Estimates for ideal, clean interfaces

Crystal & Method & Remark & Interfacial work of separation [J m-2] \\
\hline
trigonal BaMg2Bi2(0001) grown on orthorhombic Rb2P3(111) & ML-estimated r2SCAN+rVV10 & - & 0.49 \\
L12 VRh3(110) grown on orthorhombic Sr2Si(100) & ML-estimated r2SCAN+rVV10 & this method failed a lab check: work of separation & 2.82 \\
CrSi2-type NbGe2(10-10) grown on cubic LaPb3(110) & ML-estimated r2SCAN+rVV10 & - & 2.1 \\
tetragonal MnIr(110) grown on cubic K2Pt(111) & ML-estimated r2SCAN+rVV10 & this method failed a lab check: work of separation & 1.52 \\
P-3m1 ZrTe2(0001) on Imm2 SrSi6N8(010) & ML-estimated r2SCAN+rVV10 & this method failed a lab check: work of separation & 0.26 \\
CrB-type TaB(010) grown on cubic LaSe(100) & ML-estimated r2SCAN+rVV10 & - & 2.12 \\
Fm-3m Ac(111) on Fddd TiSi2(001) & ML-estimated r2SCAN+rVV10 & - & 2.28 \\
body-centered cubic W(110) grown on δ-TaNi3(100) & ML-estimated r2SCAN+rVV10 & - & 5.27 \\
orthorhombic Ta5B6(010) grown on cubic LaTe(100) & ML-estimated r2SCAN+rVV10 & - & 2.37 \\
Ta(110) on rock salt-type CaO(110) & ML-estimated r2SCAN+rVV10 & this method failed a lab check: a work of adhesion's change between two substrates & 1.94 \\
CrSi2-type NbGe2(10-10) grown on hexagonal Zr5Si3(10-10) & ML-estimated r2SCAN+rVV10 & - & 3.49 \\
Fm-3m Ir(111) on P63/mmc Na3P(10-10) & ML-estimated r2SCAN+rVV10 & this method failed a lab check: work of separation & 2.11 \\